Machine-learning estimates, not calculations

At the ML-estimated r2SCAN+rVV10 level, the Pm3̄m CuAu₃(111)/P6₃/mmc Na₃As(0001) interface (remark: this method failed a lab check: work of separation) shows an interfacial work of separation of 1.06 J/m^2.

According to ML-estimated r2SCAN+rVV10, Pm-3n Nb3Ge(100) on P6/mmm LaCu2(0001) has an interfacial work of separation of 3.61 J/m^2.

According to ML-estimated r2SCAN+rVV10, the I4̄ ZnAl₂Te₄(100)/R3̄m LaCuO₂(011̄2) interface has an interfacial work of separation of 0.26 J/m^2.

According to ML-estimated r2SCAN+rVV10, the R3̄m Ba₃As₂O₈(0001)/Fd3̄m MgAl₂O₄(111) interface has an interfacial work of separation of 2.25 J/m^2.

According to ML-estimated r2SCAN+rVV10, the Pm3̄n Nb₃Sn(110)/I4̄2d CuAlS₂(110) interface (remark: this method failed a lab check: work of separation) has an interfacial work of separation of 2.78 J/m^2.

According to ML-estimated r2SCAN+rVV10, the P3₁21 GaPO₄(101̄0)/I4₁22 CdAs₂(110) interface has an interfacial work of separation of 0.69 J/m^2.

At the ML-estimated r2SCAN+rVV10 level, the LiGaO₂(100)/Cu₃Au(111) interface (remark: this method failed a lab check: a work of adhesion's change between two substrates) shows an interfacial work of separation of 1.55 J/m^2.

According to ML-estimated r2SCAN+rVV10, the P6₃/mmc TaS₂(0001)/P6/mmm TiB₂(0001) interface has an interfacial work of separation of 3.57 J/m^2.

At the ML-estimated r2SCAN+rVV10 level, the R3̄ ZnSnF₆(011̄2)/C2/c ZnSiO₃(110) interface shows an interfacial work of separation of 0.71 J/m^2.

According to ML-estimated r2SCAN+rVV10, the Pm3̄m FeRh(110)/I4̄2d CuGaS₂(110) interface (remark: this method failed a lab check: work of separation) has an interfacial work of separation of 2 J/m^2.

At the ML-estimated r2SCAN+rVV10 level, Ir(111) on PtSi(011) (MnP structure) (remark: this method has passed no lab check, and failed one on pairs that react) shows an interfacial work of separation of 3.58 J/m^2.

At the ML-estimated r2SCAN+rVV10 level, the I4₁md TaAs(103)/P4/mmm MnPt(110) interface shows an interfacial work of separation of 2.74 J/m^2.

According to ML-estimated r2SCAN+rVV10, the P2₁/m ZrTe₃(001)/Im3̄m Cs(100) interface has an interfacial work of separation of 1.02 J/m^2.

According to ML-estimated r2SCAN+rVV10, the Fm3̄m TbAs(100)/I4/mcm Zr₂Si(211) interface has an interfacial work of separation of 1.95 J/m^2.

At the ML-estimated r2SCAN+rVV10 level, the Fm3̄m LuS(100)/P4/mmm MnPt(001) interface shows an interfacial work of separation of 2.2 J/m^2.

At the ML-estimated r2SCAN+rVV10 level, the Cmcm NbB(001)/Pnma Pt₂Ge₃(100) interface shows an interfacial work of separation of 3.36 J/m^2.